ML-r²SCAN+rVV10 predicts that I4/mmm Bi2O2Se(103) on P42/mnm SnO2(100), fit 2 (remark: this method failed a lab check) has a work of separation of 0.85 J/m². ML-r²SCAN+rVV10 predicts that a film of orthorhombic InOF(101) on trigonal AgScSe2(10-12) (remark: this method failed a lab check) has a work of separation of 1.13 J/m². ML-r²SCAN+rVV10 predicts that a film of trigonal Ti2O(0001) on cubic NbO(110) (remark: this method failed a lab check) has a work of separation of 3.63 J/m². ML-r²SCAN+rVV10 gives a film of hexagonal LiNbO2(0001) on tetragonal SnO2(100), coincidence cell 3 (remark: this method failed a lab check) a work of separation of 1.20 J/m². ML-r²SCAN+rVV10 predicts that a film of cubic Cu(111) on hexagonal WB2(0001) (remark: this method failed a lab check) has a work of separation of 4.33 J/m². ML-r²SCAN+rVV10 gives a film of orthorhombic TaB(010) on orthorhombic Zn2PN3(100) (remark: this method failed a lab check) a work of separation of 3.16 J/m². ML-r²SCAN+rVV10 predicts that a film of cubic Li2Te(111) on cubic Ge(100), coincidence cell 2 (remark: this method failed a lab check) has a work of separation of 0.55 J/m². ML-r²SCAN+rVV10 gives a film of tetragonal ZrH2(101) on orthorhombic V3B4(001), coincidence cell 2 (remark: this method failed a lab check) a work of separation of 3.47 J/m². ML-r²SCAN+rVV10 predicts that a film of cubic NbRuSb(100) on tetragonal Ti5Te4(100), coincidence cell 3 (remark: this method failed a lab check) has a work of separation of 1.42 J/m². ML-r²SCAN+rVV10 gives I-42d AgGaTe2(101) on P42/mnm ZnF2(100) (remark: this method failed a lab check) a work of separation of 0.38 J/m². ML-r²SCAN+rVV10 gives a film of tetragonal RuO2(100) on tetragonal ZnP2(001) (remark: this method failed a lab check) a work of separation of 1.36 J/m². ML-r²SCAN+rVV10 predicts that a film of hexagonal WB2(0001) on monoclinic TiO(20-1) (remark: this method failed a lab check) has a work of separation of 3.65 J/m². ML-r²SCAN+rVV10 predicts that P63/mmc BN(0001) on Pnna GeAsSe(001) (remark: this method failed a lab check) has a work of separation of 0.29 J/m². ML-r²SCAN+rVV10 gives a film of tetragonal InGaP2(100) [zincblende (110)] on cubic CaS(100) (remark: this method failed a lab check) a work of separation of 0.44 J/m². ML-r²SCAN+rVV10 predicts that a film of rhombohedral Sr2NBr(10-14) on cubic LaSe(100) (remark: this method failed a lab check) has a work of separation of 0.79 J/m². ML-r²SCAN+rVV10 gives a film of hexagonal C(0001) on rhombohedral RbYS2(0001) (remark: this method failed a lab check) a work of separation of 0.26 J/m². ML-r²SCAN+rVV10 predicts that a film of orthorhombic CoGe2(110) on orthorhombic Ag2BaSnS4(010), coincidence cell 2 (remark: this method failed a lab check) has a work of separation of 1.18 J/m². ML-r²SCAN+rVV10 gives a film of cubic CoSi2(111) on tetragonal CaMoO4(101) (remark: this method failed a lab check) a work of separation of 0.70 J/m². ML-r²SCAN+rVV10 predicts that a film of cubic BAs(110) on orthorhombic W2C(010) (remark: this method failed a lab check) has a work of separation of 3.31 J/m². ML-r²SCAN+rVV10 predicts that Fm-3m Ag(111) on Pa-3 RuS2(100) (remark: this method failed a lab check) has a work of separation of 1.40 J/m². ML-r²SCAN+rVV10 predicts that a film of orthorhombic CuSe2(010) on orthorhombic Ag3PS4(100), coincidence cell 2 (remark: this method failed a lab check) has a work of separation of 0.42 J/m². ML-r²SCAN+rVV10 gives a film of orthorhombic Ir3Si4(100) on rhombohedral Sr2NBr(10-14) (remark: this method failed a lab check) a work of separation of 1.85 J/m². ML-r²SCAN+rVV10 gives a film of cubic InP(100) on rhombohedral KErS2(10-14) (remark: this method failed a lab check) a work of separation of 0.73 J/m². ML-r²SCAN+rVV10 gives a film of hexagonal NbN(10-11) on cubic Ge(110) (remark: this method failed a lab check) a work of separation of 3.01 J/m².